Surrogate-model predictions

GdTaO₄ (001) (P2/c)/HfZrO₄ (001) (P-1) [baddeleyite (001)] interface by ML-r²SCAN+rVV10 -> work per unit area to separate the interface into two free surfaces 2.78 J m⁻²
LaCuO₃ (01-12) (R-3c)/Ag₂ZnSnS₄ (001) (I-42m) interface by ML-r²SCAN+rVV10 (remark: this method failed a lab check: work of separation) -> work per unit area to separate the interface into two free surfaces 0.96 J m⁻²
Co₂AlSi₂ (01-11) (P-3m1)/TiRe (111) (Pm-3m) interface by ML-r²SCAN+rVV10 -> work per unit area to separate the interface into two free surfaces 4.63 J m⁻²
Al (100) (Fm-3m)/TiTc (110) (Pm-3m) interface by ML-r²SCAN+rVV10 -> work per unit area to separate the interface into two free surfaces 4.06 J m⁻²
Gd₂BiO₂ (101) (I4/mmm)/Cs₂PtCl₆ (110) (Fm-3m) interface by ML-r²SCAN+rVV10 (remark: this method failed a lab check: work of separation) -> work per unit area to separate the interface into two free surfaces 1.08 J m⁻²
Sr₂Ru₃O₁₀ (10-1) (C2/m)/LiTl (100) (Pm-3m) interface by ML-r²SCAN+rVV10 -> work per unit area to separate the interface into two free surfaces 3.21 J m⁻²
Nb₃B₂ (110) (P4/mbm)/LaMg (110) (Pm-3m) interface by ML-r²SCAN+rVV10 -> work per unit area to separate the interface into two free surfaces 3.15 J m⁻²
Cu (110) (Fm-3m)/MnAs (10-10) (P6₃/mmc) interface by ML-r²SCAN+rVV10 -> work per unit area to separate the interface into two free surfaces 2.07 J m⁻²
CaGa₄O₇ (20-1) (C2/c)/MgO (100) (Fm-3m) interface by ML-r²SCAN+rVV10 -> work per unit area to separate the interface into two free surfaces 0.96 J m⁻²
BP (110) (F-43m)/K₂UO₄ (001) (I4/mmm) interface by ML-r²SCAN+rVV10 -> work per unit area to separate the interface into two free surfaces 0.41 J m⁻²
Sc₂C (01-11) (P-3m1)/MgI₂ (01-11) (P-3m1) interface by ML-r²SCAN+rVV10 (remark: this method failed a lab check: work of separation) -> work per unit area to separate the interface into two free surfaces 0.74 J m⁻²
YCo₅ (0001) (P6/mmm)/HfSe₂ (0001) (P-3m1) interface by ML-r²SCAN+rVV10 (remark: this method failed a lab check: work of separation) -> work per unit area to separate the interface into two free surfaces 1.41 J m⁻²